{"formula": "Ga2PbSe2S2", "sg": "Cccm, #66", "xc": "ML-r2SCAN+rVV10", "cohesive energy per atom [eV/atom]": 3.70}
{"formula": "Pu2Cl8F", "sg": "C2/m, #12", "xc": "ML-r2SCAN+rVV10", "cohesive energy per atom [eV/atom]": 3.81}
{"formula": "Co5Ti5Zr2Th3", "sg": "P-62m, #189", "xc": "ML-r2SCAN meta-GGA", "cohesive energy per atom [eV/atom]": 5.19}
{"formula": "NiBeTe2", "sg": "I41/amd", "xc": "ML-r2SCAN meta-GGA", "cohesive energy per atom [eV/atom]": 3.42}
{"formula": "Pt12Pd26Ba3S19", "sg": "I4/mmm, #139", "xc": "ML-r2SCAN meta-GGA", "cohesive energy per atom [eV/atom]": 4.47}
{"formula": "Sr2Pd3Al5", "sg": "Ibam", "xc": "ML-r2SCAN meta-GGA", "cohesive energy per atom [eV/atom]": 4.05}
{"formula": "LuCeH2S2", "sg": "P-6m2", "xc": "ML-r2SCAN meta-GGA", "cohesive energy per atom [eV/atom]": 4.86}
{"formula": "La4As3O4", "sg": "Amm2, #38", "xc": "ML-r2SCAN meta-GGA", "cohesive energy per atom [eV/atom]": 6.03}
{"formula": "Zr2RbO6", "sg": "R-3m, #166", "xc": "ML-r2SCAN meta-GGA", "cohesive energy per atom [eV/atom]": 5.87}
{"formula": "InZnPt6", "sg": "Fm-3m, #225", "xc": "ML-r2SCAN meta-GGA", "cohesive energy per atom [eV/atom]": 5.14}
{"formula": "ZrAl8C7", "sg": "R-3m", "xc": "ML-r2SCAN+rVV10", "cohesive energy per atom [eV/atom]": 6.01}
{"formula": "Ca2YBi9", "sg": "P-6m2", "xc": "ML-r2SCAN meta-GGA", "cohesive energy per atom [eV/atom]": 2.81}